{"compound": "orthorhombic Y4Sc6Co5Ge15 (031) surface", "space_group": "Pmmm", "method": "ML-r2SCAN", "surface energy per unit area [J/m²]": 1.34}
{"compound": "C2/c MgGeO3(11-1) on F-43m GaAs(111)A, fit 3", "method": "ML-r²SCAN+rVV10 with HSE06 band edges", "VBO (film relative to the substrate) [eV]": -3.58}